Machine-learning estimates, not calculations

{"formula": "wurtzite GaN", "sg": "P63mc", "case": "first-neighbour pair formed by substitutional Sc on the Ga site and Zr at a site normally held by Ga", "xc": "surrogate HSE06", "complex binding energy with E_F at the valence band's top [eV]": 0.09}
{"formula": "bixbyite Sc2O3", "case": "Si on Sc's site next to interstitial Ni", "xc": "ML-HSE06", "remark": "shallow levels aren't counted", "transition level above valence band (-1/-2) [eV]": 5.65}
{"formula": "cubic BAs", "sg": "F-43m", "case": "complex of S replacing an As atom and a Ta_B substitution", "xc": "surrogate HSE06", "binding energy of the pair in charge state -1 [eV]": 1.35}
{"formula": "rutile GeO2", "case": "Ge_O-Ti_Ge pair", "xc": "ML-predicted HSE06", "remark": "shallow levels aren't counted", "ε(+1/0) − E_V [eV]": 2.29}
{"formula": "bulk 2H-WSe2", "case": "nearest-neighbour pair of a single Cr interstitial and a vacancy on the Se sublattice", "xc": "estimated HSE06", "fixed-charge binding energy for v_Se(0) + Cr_i(+2) → v_Se–Cr_i(+2) [eV]": 0.9}
{"formula": "crystalline InGaZnO4, with Ga and Zn ordered in rows", "case": "Hf on Zn's site next to interstitial In", "xc": "ML-HSE06", "remark": "shallow levels aren't counted", "transition level above valence band (+5/+3) [eV]": 1.91}
{"formula": "corundum (Al2O3)", "case": "complex of an As_O substitution and a Ge_Al substitution", "xc": "ML-HSE06", "pair binding energy (As_O(-1) + Ge_Al(-1) → As_O–Ge_Al(-2)) [eV]": 0.56}
{"formula": "wurtzite ZnO", "case": "single Ge atom replacing Zn with B on the Zn sublattice as its nearest neighbour", "xc": "surrogate HSE06", "binding energy (positive if they attract) (between neutral defects) [eV]": 0.38}
{"formula": "zinc-blende InP", "case": "Ti on the In sublattice as a nearest neighbour of a single As atom replacing In", "xc": "ML-HSE06", "remark": "shallow levels aren't counted", "transition level above valence band (+1/0) [eV]": 1.06}
{"formula": "monoclinic HfO2", "sg": "P21/c", "case": "single La atom replacing Hf as a nearest neighbour of As substituting for Hf", "xc": "ML-estimated HSE06", "binding energy when E_F lies at the conduction band's bottom [eV]": -0.19}
{"formula": "diamond-cubic Ge", "case": "interstitial oxygen beside gallium replacing a germanium atom", "xc": "ML-HSE06", "binding energy (positive if they attract) (between neutral defects) [eV]": 0.12}
{"formula": "Hf0.5Zr0.5O2 in hafnia's polar orthorhombic form, with Hf and Zr in alternate (001) planes", "case": "K-on-Zr substitution in the first coordination shell of the Si_Hf substitutional defect", "xc": "ML-HSE06", "binding energy (positive if they attract) (K_Zr(0) + Si_Hf(0) → K_Zr–Si_Hf(0)) [eV]": 1.81}